Surrogate-model predictions

zircon-type HfSiO4, nearest-neighbor pair of scandium replacing a hafnium atom and copper on the silicon site / ML-HSE06 / binding energy (positive if they attract) (Cu_Si(-2) + Sc_Hf(-1) → Cu_Si–Sc_Hf(-3)): -0.44 eV
ferroelectric orthorhombic HfO2, Al on Hf's site next to interstitial Hf / ML-predicted HSE06 (remark: shallow levels aren't counted) / -2/-3 ionization level above the VBM: 5.49 eV
CuAu-I ordered InGaAs2, Lu on the In sublattice and the Ga monovacancy side by side, an ordered alloy / estimated HSE06 (remark: shallow levels aren't counted) / energy of the -1/-2 transition below the conduction band bottom: 0.27 eV
alpha-quartz GeO2, one Ga atom in place of a host Ge atom next to the Be-on-Ge substitution / ML-HSE06 / stabilization energy of the pair in Be_Ge(0) + Ga_Ge(0) → Be_Ge–Ga_Ge(0): 1.26 eV